All results below come from a machine-learned surrogate that estimates what the named method would give; none is a calculation or measurement. Some random noise has been added.

Result for the dopant-decorated vacancy Bi3V in diamond cubic Si (#227) after capturing an interstitial O atom, ML-HSE06 level, trap binding energy (last interstitial only, all species neutral, positive if trapped): 1.15 eV.
ML-HSE06 puts the pair binding energy (isolated defects minus complex) for neutral defects for Ni on Si's site next to interstitial Ru in diamond cubic Si (Fd-3m) at about 2.00 eV.
Density functional theory with ML-HSE06 puts the binding energy (positive if they attract) (between neutral defects) for a complex of a barium-for-germanium substitution and an aluminum-for-silicon substitution (Ba$_{\mathrm{Ge}}$–Al$_{\mathrm{Si}}$) in zinc-blende SiGe (#216, ordered alloy structure) at 1.1 eV.
Estimated pair binding energy (isolated defects minus complex) for neutral pair from neutral constituents for interstitial C next to interstitial Cr in zinc-blende SiGe (F-43m, an ordered alloy) (ML-HSE06): 1.6 eV.
The ML-HSE06 functional places the association energy (energy cost of separating the pair) for neutral defects for O at the Ge position adjacent to Sc at the Ge position in zincblende Si0.5Ge0.5 (ordered mixed crystal) at about 3.0 eV.
Within ML-HSE06, the binding energy for neutral pair from neutral constituents (energy cost of separating the pair) for a complex of a Ba-on-Si substitution and a vanadium-on-Si substitution in zincblende SiGe (F-43m, No. 216, alloy in an ordered configuration) comes to 1.7 eV.
The ML-HSE06 value of the E_bind for neutral defects (> 0 is attractive) for the Al–Ba complex (Al_i–Ba_Ge) in germanium is about 3.04 eV.
In this work, the binding energy (positive if they attract) (between neutral defects) for Au(Si)-Li(Si) in zinc-blende SiGe (long-range-ordered alloy) at the ML-HSE06 level is about 0.2 eV.
We consider a N–O defect pair (N$_{\mathrm{Ge}}$–O$_{\mathrm{i}}$) in diamond-cubic germanium, for which the ML-HSE06 binding energy (positive if they attract) (between neutral defects) is 1.3 eV.
Going by ML-HSE06, the pairing energy (> 0 is attractive) for neutral pair from neutral constituents for the Co$_{Si}$–Li$_{i}$ center in zinc-blende SiGe (ordered alloy structure) should be 1.59 eV.
Using ML-HSE06, we find that the interstitial trapping energy (energy before capture minus energy after, neutral charge states throughout) for a vacancy with four Te on neighbouring lattice sites in diamond-cubic Ge (Fd-3m) after capturing a single Li interstitial is 0.7 eV.
The value we adopt for the ML-HSE06 interstitial detachment energy (cost of moving the added interstitial far from the cluster, all species neutral) of the Na interstitial trapped by a vacant site bordered by three P in substitutional positions in diamond cubic Si (Fd-3m) is 3.1 eV.
The short answer is that the ML-HSE06 Eb (neutral defects, positive means attraction) for Co on Ge's site next to Hf on Ge's site in diamond-cubic Ge (Fd-3m) is 1.2 eV.
For the Ti_{i}–S_{Si} center in silicon, the binding energy (positive if they attract) (between neutral defects) expected from ML-HSE06 is about 0.7 eV.
